Surrogate-model predictions

According to ML-predicted HSE, a pair made of Si at the O position and Si at the Zr position in m-zirconia has a binding energy (positive if they attract) (between neutral defects) of 2.32 eV.
At the ML-HSE level, a pair made of Be at the Si position and S at the N position in sinoite (disilicon dinitride oxide) shows a binding energy (positive if they attract) (Be_Si(-2) + S_N(+1) → Be_Si–S_N(-1)) of 2.62 eV.
According to estimated HSE, a pair made of P at the In position and Re at the In position in bixbyite indium oxide has a binding energy (positive if they attract) (between neutral defects) of 0.78 eV.
According to estimated HSE, Ti on In's site next to a vacancy of In in zinc-blende InP [F-43m] (remark: shallow levels aren't counted) has a transition level above valence band (+1/0) of 0.24 eV.
At the ML-predicted HSE level, a pair made of C at the Si position and Re at the Si position in beta-silicon nitride shows a binding energy (positive if they attract) (C_Si(0) + Re_Si(+2) → C_Si–Re_Si(+2)) of 0.63 eV.
According to ML-estimated HSE, a pair made of substitutional P and Na in an interstitial position in diamond cubic silicon has a binding energy (positive if they attract) (P_Si(+1) + Na_i(+1) + 2 e⁻ → P_Si–Na_i(0)) of 0.07 eV.
According to ML-predicted HSE, a pair made of Re at the Zn position and Y at the Zn position in wurtzite zinc oxide [P6<sub>3</sub>mc] has a binding energy (positive if they attract) (Re_Zn(+3) + Y_Zn(+1) → Re_Zn–Y_Zn(+4)) of -1.33 eV.
According to ML-HSE, a pair made of Sc at the Mg position and N in an interstitial position in periclase (magnesium oxide) has a binding energy (positive if they attract) (Fermi level at mid-gap) of 0.95 eV.
According to surrogate HSE, a pair made of Cl at the Si position and Cu at the Si position in 4H-silicon carbide [P6<sub>3</sub>mc] has a binding energy (positive if they attract) (between neutral defects) of 3.93 eV.
At the estimated r²SCAN level, vacancy-mediated La diffusion on the B sublattice in zincblende boron arsenide (q = -1) shows a migration barrier of 3.83 eV.
According to ML-estimated HSE, vacancy-mediated Ga diffusion on the Ge sublattice in rutile germanium dioxide (q = -5) has a migration barrier of 2.49 eV.
At the ML-HSE level, interstitial F next to interstitial Li in beta-Ga2O3 [C2/m] shows a binding energy (positive if they attract) (F_i(+1) + Li_i(+1) → F_i–Li_i(+2)) of 0 eV.